Estimates for ideal, clean interfaces

estimated r2SCAN+rVV10 gives tetragonal CuAl2(110) on an orthorhombic SrNbO3(010) substrate a work of interfacial separation of 1.92 J m-2.
estimated r2SCAN+rVV10 predicts that orthorhombic ScGe(111) on an orthorhombic Sr2Sn(100) substrate (remark: this method failed a lab check: work of separation) has a work of interfacial separation of 0.99 J m-2.